# Properties predicted by machine learning for possibly hypothetical materials

We ran ML-DFT-r2SCAN on the (20-21) face of Ni3V2Si [No. 194] and found that its E_surf is 2.54 J/m2.